ML-r2SCAN shifted to the HSE06 gap gives B₆Se [R-3m] a predicted onset energy in excess of the band gap E_g of 1.011 eV.

ML-r2SCAN+rVV10 shifted to the HSE06 gap gives Tl₃NaRb₈Te₄Se₂ [I4/m] a predicted onset energy in excess of the band gap E_g of 0.147 eV.

ML-r2SCAN+U shifted to the HSE06 gap gives the copper zirconium vanadium oxide CuZrV₂O₆ [P1] a predicted onset energy in excess of the band gap E_g of 0.072 eV.

ML-r2SCAN+rVV10 shifted to the HSE06 gap predicts that Al₅KO₂N₄ [I-4m2] has a predicted onset energy in excess of the band gap E_g of 0.657 eV.

ML-r2SCAN shifted to the HSE06 gap gives scheelite VErO₄ (remark: 4f levels left out) a predicted onset energy in excess of the band gap E_g of 0.142 eV.

ML-r2SCAN+rVV10 shifted to the HSE06 gap predicts that C₁₁H₁₁ClI₂O₄ [P-1] has a predicted onset energy in excess of the band gap E_g of 0.069 eV.

ML-r2SCAN shifted to the HSE06 gap predicts that GaZnAlHfS₆ [P-1] has a predicted onset energy in excess of the band gap E_g of 0.311 eV.

ML-r2SCAN+rVV10 shifted to the HSE06 gap predicts that Cd3SbI3 [Cmc21] has a predicted onset energy in excess of the band gap E_g of 0.106 eV.

ML-r2SCAN shifted to the HSE06 gap predicts that LiCsSbF₅ [Cmcm] has a predicted onset energy in excess of the band gap E_g of 0.137 eV.

ML-r2SCAN+rVV10 shifted to the HSE06 gap gives Cu(H2PO2)2 [Pbca] a predicted onset energy in excess of the band gap E_g of 0.060 eV.

ML-r2SCAN+rVV10 shifted to the HSE06 gap predicts that the radium gadolinium silver selenide RaGdAgSe₃ [P-1] has a predicted onset energy in excess of the band gap E_g of 0.433 eV.

ML-r2SCAN+U+rVV10 shifted to the HSE06 gap gives the rubidium thallium manganese chloride Rb₃Tl₃MnCl₈ [R-3m] a predicted onset energy in excess of the band gap E_g of 0.290 eV.

ML-r2SCAN+U shifted to the HSE06 gap predicts that Ag2Na4Pt2O5 [P-1] has a predicted onset energy in excess of the band gap E_g of 0.365 eV.

ML-r2SCAN shifted to the HSE06 gap predicts that NiGeO₃ [Pnma] has a predicted onset energy in excess of the band gap E_g of 0.522 eV.

ML-r2SCAN shifted to the HSE06 gap predicts that AlBePTe [R3m] has a predicted onset energy in excess of the band gap E_g of 1.412 eV.

ML-r2SCAN+U shifted to the HSE06 gap gives Mg15O28 [P-1] a predicted onset energy in excess of the band gap E_g of 0.210 eV.

ML-r2SCAN shifted to the HSE06 gap gives Ge₄CO₆ [F-43m] a predicted onset energy in excess of the band gap E_g of 0.177 eV.

ML-r2SCAN shifted to the HSE06 gap gives SnAg₂GaAlLa₂O₉ [Immm] a predicted onset energy in excess of the band gap E_g of 0.930 eV.

ML-r2SCAN shifted to the HSE06 gap gives the copper aluminum selenide CuAl₅Se₈ [P-42m] a predicted onset energy in excess of the band gap E_g of 0.369 eV.

ML-r2SCAN+rVV10 shifted to the HSE06 gap predicts that the lithium technetium iodide Li₂TcI₆ [R-3] has a predicted onset energy in excess of the band gap E_g of 0.139 eV.

ML-r2SCAN shifted to the HSE06 gap predicts that LiInSi2N4 [Pc] has a predicted onset energy in excess of the band gap E_g of 0.364 eV.

ML-r2SCAN+rVV10 shifted to the HSE06 gap predicts that Hg₂SI₃ [P2₁/c] has a predicted onset energy in excess of the band gap E_g of 0.147 eV.

ML-r2SCAN+rVV10 shifted to the HSE06 gap predicts that HgAg₂CeCs₄S₅ [C2/m] has a predicted onset energy in excess of the band gap E_g of 0.215 eV.

ML-r2SCAN+rVV10 shifted to the HSE06 gap gives CuK₂PS₄ [P1] a predicted onset energy in excess of the band gap E_g of 0.169 eV.